Estimated by a model fitted to DFT

According to ML-predicted r²SCAN+rVV10, rhombohedral LaSb₅O₁₂ (101̄4) with a cubic YPt₃ (110) overlayer (remark: this method failed a lab check: work of separation) has a work of separation of 2.43 J/m².
According to ML-predicted r²SCAN+rVV10, hexagonal SrCuAs (101̄0) with a tetragonal InGaSb₂ (001) [zincblende (100)] overlayer has a work of separation of 1.02 J/m².
According to ML-predicted r²SCAN+rVV10, rhombohedral SrZrN₂ (101̄4) with a hexagonal Ti (101̄0) overlayer (remark: this method failed a lab check: work of separation) has a work of separation of 2.57 J/m².
According to ML-predicted r²SCAN+rVV10, cubic TiIr₃ (111) with a tetragonal NbPd₃ (112) overlayer has a work of separation of 5.2 J/m².
According to ML-predicted r²SCAN+rVV10, Cmc21 Cs2S3(010) on P-4m2 Si3Ge(110) [diamond structure (100)] has a work of separation of 0.93 J/m².
According to ML-predicted r²SCAN+rVV10, P63/mmc Ti3SiC2(0001) on P4/nmm BaHBr(001) (remark: this method failed a lab check: work of separation) has a work of separation of 0.86 J/m².
At the ML-predicted r²SCAN+rVV10 level, Al3Sc(111) on Ti-ended Ti2SC(0001) (211 MAX structure) (remark: this method has passed no lab check, and failed one on pairs that react) shows a work of separation of 3.49 J/m².
At the ML-predicted r²SCAN+rVV10 level, Pm-3m ZrRh3(100) on P-43m Cu3VS4(100) (remark: this method failed a lab check: work of separation) shows a work of separation of 2.09 J/m².
According to ML-predicted r²SCAN+rVV10, hexagonal Nb₃Se₄ (101̄0) with a tetragonal Ta₃B₂ (100) overlayer has a work of separation of 2.06 J/m².
According to ML-predicted r²SCAN+rVV10, a Ta (110)/fluorite-type PbF₂ (110) stack (remark: this method failed a lab check: a work of adhesion's change between two substrates) has a work of separation of 1.6 J/m².
According to ML-predicted r²SCAN+rVV10, tetragonal CoPt (001) with a P-Ti₃AlC (100) overlayer has a work of separation of 4.76 J/m².
At the ML-predicted r²SCAN+rVV10 level, hexagonal Pt₂Si₃ (101̄0) with a FeB-type TiB (101) overlayer shows a work of separation of 4.22 J/m².